LaDySb2Se6 (P21/c), (10-1) surface
functional: ML-DFT (r2SCAN)
surface formation energy: 0.32 J/m²